Task: estimate the ML model of a dielectric-dependent hybrid with spin–orbit coupling result for the interface of AgTaxNb1−xO3 (x = 0.75) with LaInxLu1−xO3 (x = 0.5) grown on PbHf0.5Ti0.5O3(001) (remark: this method failed a lab check).
Answer: CBM of LaIn0.5Lu0.5O3 relative to AgTa0.75Nb0.25O3 2.82 eV